Estimated by a model fitted to DFT

crystal; symmetry; case; functional; binding energy (positive if they attract) (between neutral defects) [eV]
beta-Si3N4; P63/m; C on Si's site next to Mg on Si's site; surrogate HSE06; 1.6
4H-SiC; -; one Al atom in place of a host Si atom adjacent to the Sn-on-C substitution; estimated HSE06; 1.33